Estimated by a model fitted to DFT

estimated r2SCAN+rVV10 predicts that fcc Pt(111)/orthorhombic LaFeO₃(110) (remark: this method failed a lab check: work of separation) has a work of separation W_sep of 1.41 J m⁻².

estimated r2SCAN+rVV10 gives Fm-3m PbS(111) on Fm-3m LiI(111) a work of separation W_sep of 0.76 J m⁻².

estimated r2SCAN+rVV10 gives orthorhombic Zr₃AlN(001)/antifluorite Ir₂P(111) a work of separation W_sep of 4.15 J m⁻².

estimated r2SCAN+rVV10 gives rhombohedral Ni₃Se₂(011̄2)/tetragonal Zr₃Te(101) a work of separation W_sep of 3.04 J m⁻².

estimated r2SCAN+rVV10 gives the BN(110) (zinc blende structure)/CoAl(110) interface (remark: this method failed its lab check) a work of separation W_sep of 2.08 J m⁻².

estimated r2SCAN+rVV10 gives bcc Nb(110)/tetragonal ScVO₄(101) (remark: this method failed a lab check: work of separation) a work of separation W_sep of 2.37 J m⁻².

estimated r2SCAN+rVV10 gives cubic LaMg₂(111)/trigonal MgO₂H₂(0001) (remark: this method failed a lab check: work of separation) a work of separation W_sep of 0.64 J m⁻².

estimated r2SCAN+rVV10 predicts that C15 YRh₂(110)/tetragonal AgInSe₂(110) (remark: this method failed a lab check: work of separation) has a work of separation W_sep of 2.15 J m⁻².

estimated r2SCAN+rVV10 gives hexagonal Hf(0001)/tetragonal NbPd₃(101) a work of separation W_sep of 4.39 J m⁻².

estimated r2SCAN+rVV10 predicts that Fm-3m BaO(100) on P-4m2 AlGaAs2(100) [zincblende (110)] has a work of separation W_sep of 0.99 J m⁻².

estimated r2SCAN+rVV10 gives hexagonal Hf₅Ge₃(101̄0)/fcc Ag(100) a work of separation W_sep of 2.73 J m⁻².

estimated r2SCAN+rVV10 gives hexagonal Pt₂B(0001)/orthorhombic KO(111) (remark: this method failed a lab check: work of separation) a work of separation W_sep of 0.74 J m⁻².